Sb(0001) deposited on scheelite-structured BaWO4(001) by ML-r2SCAN+rVV10 (remark: this method failed a lab check) → separation work 0.27 J/m2
Ti alloyed with Cr (T = 600 K) by ML-r²SCAN → grain boundary segregation free energy -0.19 eV
interface of β-Ga2O3 with β-Al1.25Ga0.75O3, strained to β-Ga2O3 (001) by an ML model of a dielectric-dependent hybrid + SOC (remark: this method failed a lab check) → valence band lineup (first layer measured from the second layer) 0.19 eV
Ca5La4Mg3Ir6Pd6 in I4/mcm, (110) surface by ML-r²SCAN → surface energy σ 1.13 J/m2
SrLiPPdPt in I-4m2 by ML-HSE06 → E_f -0.89 eV per atom
a-Hf-Si-Mg-O-N (cation ratio Hf:Si:Mg = 54:38:8, N/(N+O) = 0.5) by ML-r2SCAN+rVV10 (remark: a learned potential made the glass) → ρ 7.06 g/cc
lanthanum hafnium germanide (LaHfGe3) in P63/mmc by ML-r²SCAN → G 62 GPa
Bi2GeTe4 in R-3m by ML-r2SCAN+rVV10 → predicted energy gap 0.80 eV